Estimates, from a fitted model

Columns: ML-estimated optical refractive index; ML-estimated formation enthalpy [eV/atom]; ML-estimated bulk modulus B [GPa]
Pb0.0589Hg0.5301Cd0.292Sr0.119F2 1.65 -2.20 82
Mg3WOF10 1.50 -3.31 68
NH₄HgBr₃ 1.90 -0.51 14.8
HgS₀.₂O₀.₈ (space group Pnma) 2.59 -0.51 42.0
Cs2C2O3 1.62 -1.48 20.0
Li2WO6H4 1.63 -1.72 27.9
Ba(NH₃)₂Br₂ (space group Imma) 1.72 -0.93 21.2
ZnB₂F₈ 1.35 -2.96 19.8
Pb0.05Sr0.95Te 2.49 -1.88 37.4
SrI₂H₁₂Au₆ 2.32 -0.05 27.7
Al₀.₁₇Ga₀.₈₃As (space group F-43m) 3.33 -0.45 75
EuTi₂Fe₅O₁₁ 2.37 -2.34 157
Cs2Fe2(SO4)3 1.62 -1.81 36.8
K₂NaMnF₆ 1.43 -3.02 47.8
CrPb₀.₉Sr₀.₁O₄ 2.33 -1.67 53
Nd₅NiAsO₇ 2.51 -3.13 121
(NH4)2PdCl6 1.77 -0.63 14.5
CdPdO₃ 2.93 -0.86 166
VAl₃S₄ 2.71 -1.17 85
La₇Nb₃O₁₈ 2.11 -3.55 115
LiScPHO₅ 1.70 -2.78 79
Na₂CuCl₄ 1.64 -1.54 21.6
Mg(CN)₂ 1.42 -0.28 25.2
K₄Ca₂B₁₀Te₃O₂₈ 1.63 -2.34 55
Ce₃RuS₈ 2.99 -1.72 73
CsNa5Be8O11 1.58 -2.56 70
CuAl₄O₇ (space group C2/c) 1.80 -3.02 175
Mg₃Ga₂Si₃O₁₂ 1.74 -2.97 163
RbGdCl4 1.65 -2.54 23.8
SrI2(H2O)2 1.81 -1.37 20.6
HgSO₁₁H₁₄ (space group P2₁2₁2₁) 1.52 -1.02 22.2
SrTi(BiO3)2 (space group R-3) 2.42 -2.30 78